Output of a DFT surrogate:

| Compound | Space group | Case | Theory | Remark | Result |
|---|---|---|---|---|---|
| KAgZrSe3 | Cmcm | - | ML-DFT-r2SCAN | - | ε(0) 57 |
| H-terminated diamond(110) with an YC2 overlayer | - | - | ML-DFT-r2SCAN | - | interface energy per unit area 0.3 J m⁻² |
| Zr | P6/mmm | dilute Ba solute | ML-DFT-r2SCAN | - | solution energy relative to the elemental solute 2.4 eV |
| amorphous Al48Si32Ta20 oxide | - | - | ML-DFT-r2SCAN | a learned potential made the glass | low-frequency dielectric constant 8 |